{"compound": "AlRu/a-Al2O3 stack", "method": "ML-r²SCAN", "remark": "a learned potential made the glass", "unrelaxed work of separation [J/m2]": 1.95}
{"compound": "Cr3Tl/a-ZrO2 stack", "method": "ML-r²SCAN", "remark": "a learned potential made the glass", "unrelaxed work of separation [J/m2]": 0.89}